Estimates, from a fitted model

For each compound: ML-estimated melting temperature [K]; ML-estimated thermal conductivity [W/(m K)]
rubidium europium iodide Rb3EuI6 = 840 0.74
NdBe13 intermetallic [Fm-3c] = 2000 45.1
LaSeBr = 1500 1.01
cesium tin iodide CsSn2I5 [I4/mcm] = 640 0.353
PdC2NCl3 = 400 1.87
InRu intermetallic = 1800 45.7
iridium(III) selenide (Ir2Se3) = 1600 6.8
Tl3PS3 = 640 0.451
Nd2Br3N = 1300 1.23
ZrCu2Sn [Fm-3m] = 1400 28.5
calcium scandium fluoride Ca2ScF7 = 1300 3.32
Ga4Zr3K4Sb3As6 = 1200 1.60
YbAl intermetallic = 1300 20.7
Ni2Sn intermetallic = 1300 29.7
PtPb2 intermetallic = 910 23.9
tin(IV) chloride (SnCl4) = 290 1.25